Properties predicted by machine learning for real and hypothetical materials (not simulated directly).

Ag2CeO3 in P2_1/c; ML-r2SCAN shifted to the HSE06 gap; refractive index extrapolated to infinite wavelength: 2.42
TmCo(CN)6(11-20) slab in P6_3/mmc; ML-r2SCAN meta-GGA (remark: 4f levels left out); estimated surface bandgap Eg: 2.22 eV
Y5Ga3 in P6_3/mcm; ML-r2SCAN meta-GGA; imaginary part of the interband dielectric function at 3 eV: 7.74
PtIr2Cu2B in Cmm2; ML-r2SCAN meta-GGA; D_calc: 15.8 g cm⁻³
Y3InS in Cmcm; ML-r2SCAN+rVV10; Debye temperature: 308 K
NbS3 in P21/c, O on S's site; ML-HSE06 hybrid DFT (remark: further charges may be stable); (0/+) thermodynamic transition level below the conduction band edge: 0.68 eV
BaHf8Sn4Pb2 in P4mm; ML-r2SCAN meta-GGA; ρλ: 23.4 ×10⁻¹⁶ Ω m²
Na3O(BrO2) in I4cm; ML-r2SCAN meta-GGA; ab-plane effective electron mass: 2.19 m₀
Cu2Zr2Pd3 in R3m; ML-r2SCAN meta-GGA; imaginary part of the interband dielectric function at 0.75 eV: 43.3
Zr20Ta45Sb2As3 in P2/c; ML-r2SCAN meta-GGA; elastic stiffness C44: 62.2 GPa
BaSb2O6 in P-31m, neutral Ba-site vacancy (V_Ba), Ba-rich; ML-r2SCAN meta-GGA; ΔM_tot: 1.82 μB
OsCuRh2 in P4/mmm; ML-r2SCAN meta-GGA; reflectance at 550 nm: 73.3 %
Na2P2S6 in Immm; ML-r2SCAN meta-GGA; elastic stiffness C33: 40 GPa
SrZrRh2 in P4/mmm; ML-r2SCAN meta-GGA; imaginary part of the interband dielectric function at 0.75 eV: 45.3
Li2Al2SeS3 in C2; ML-r2SCAN meta-GGA; infrared intensity sum: 3506 km/mol
AgAu4Sn12 in Im-3; ML-r2SCAN meta-GGA; Q_LSP (−ε′/ε″) at 633 nm: 0.51
Ti2Ta8Na in C2/m; ML-r2SCAN meta-GGA; electronic DOS g(EF): 1.15 per eV per atom
Sr2ZnV in Amm2; ML-r2SCAN meta-GGA; imaginary part of the dielectric function at 633 nm: 12.6
Sr3La4Mg2Ni38Sb6 in C2, neutral Sr-site vacancy (V_Sr), Sr-rich; ML-r2SCAN meta-GGA; unrelaxed defect formation energy: 2.76 eV
FrTlReBr6 in R-3; ML-HSE06 hybrid DFT; estimated min. direct gap: 2.46 eV
ErCuSn in Pnma; ML-r2SCAN meta-GGA (remark: 4f levels left out); estimated band-gap energy (incl. SOC): 0.00 eV
Mg3In11Ga in R-3m; ML-r2SCAN meta-GGA; average interband ε₂ between 800 and 2500 nm: 91.4
LaCoNiSn2 in I-4m2; ML-r2SCAN meta-GGA; crystal binding energy relative to isolated atoms: 4.39 eV per atom
Rb3ReO5 in P-3; ML-r2SCAN meta-GGA; Frohlich coupling strength for holes: 22.0
Im-3m W(110) on Pm-3m ScPd3(111); ML-r2SCAN+rVV10; V_CPD: 0.42 eV
C4H12AlN(010) slab in P2_1/c; ML-r2SCAN meta-GGA; estimated surface bandgap Eg: 4.80 eV
RhAu5Zn6 in P2/m; ML-r2SCAN meta-GGA; product of bulk resistivity and mean free path (ρ0λ) along the optimal axis: 9.5 ×10⁻¹⁶ Ω m²
SrBi4O8 in P-1; ML-r2SCAN meta-GGA; average phonon frequency: 260 1/cm
SrPd3InBi in P-6m2; ML-r2SCAN meta-GGA; universal anisotropic index: 0.220
BCuPt2 in P4/mmm; ML-r2SCAN meta-GGA; elastic stiffness C66: 87.7 GPa
Hf2ScGa5CO11 in P2/m; ML-r2SCAN meta-GGA; highest infrared-active longitudinal optical mode frequency: 928 1/cm
RbSrLa(SbO4)2 in P6_4; ML-r2SCAN meta-GGA; crystal binding energy relative to isolated atoms: 4.97 eV per atom